Estimates, from a fitted model

For each compound: ML-estimated a lattice parameter [Å]; ML-estimated mean atomic volume [Å³]
Ca3TmCo2O9 (P6_3/mmc), 6.283, 12.2
Er2Re3Ge5 (P4/mnc), 9.10, 17.3
PtInPd (F-43m), 5.691, 16.5
NaCrZnF6 (P4_2/mnm), 5.947, 12.3
Ti3Sb2 (R-3m), 6.97, 19.4
RbWF6 (P-4c2), 7.06, 17.6
Sr2MgO2Ca2Se2 (I4/mmm), 4.372, 21
OTc2 (P6_3/mmc), 3.417, 12.0